Estimates, from a fitted model

Columns: ML-estimated electron affinity [electron volts]; ML-estimated modulus of rigidity [GPa]; ML-estimated Debye temperature θ_D [kelvin]
R-3m CsCeSeTe is 2.77, 15, 158
GeH5CI3Si2 is 3.22, 6.4, 155
Zn1.3Sn0.7N2 is 4.32, 72, 459
Ti3CeBa4O12 is 2.94, 67, 416
AlK3I3Cl3 is 1.47, 6.1, 145
FeH4C3BrN3O is 3.56, 9, 247
SnH5CN2Cl3 is 3.41, 6.0, 200